Neural-network predictions for materials that may not exist.

ML-r²SCAN+rVV10 run on MoSi2-type TaNi2(110) on InSe(0001) (P-6m2) (remark: this method failed a lab check) finished: work of separation = 1.10 J/m²
ML-r²SCAN+rVV10 run on rock-salt TmN(100) on orthorhombic LuF3(101) (remark: this method failed a lab check) finished: work of separation = 1.01 J/m²
ML-r²SCAN+rVV10 run on tetragonal ZrH2(112) on tetragonal ZrO2(100) (remark: this method failed a lab check) finished: work of separation = 1.88 J/m²
ML-r²SCAN+rVV10 run on Pm-3m ThTe(110) on P4/nmm SnO(001) (remark: this method failed a lab check) finished: work of separation = 0.77 J/m²
ML-r²SCAN+rVV10 run on Pm-3m TlBr(110) on Cmc21 Al4CO4(010) (remark: this method failed a lab check) finished: work of separation = 0.67 J/m²
ML-r²SCAN+rVV10 run on hexagonal TaB2(10-11) on tetragonal ZnGeAs2(110) (remark: this method failed a lab check) finished: work of separation = 1.37 J/m²
ML-r²SCAN+rVV10 run on tetragonal Sn(110) on cubic TiN(100) (remark: this method failed a lab check) finished: work of separation = 0.98 J/m²
ML-r²SCAN+rVV10 run on monoclinic LuNbO4(110) on tetragonal PtO(110) (remark: this method failed a lab check) finished: work of separation = 1.73 J/m²